Estimated by a model fitted to DFT

crystal; system; theory; pair binding energy ((Fe_Ga–P_O)• from Fe_Ga× + P_O•, energy released on pairing) [eV]
monoclinic Ga2O3; iron at the gallium position paired with phosphorus at the oxygen position; ML-estimated DFT-HSE06; 0.25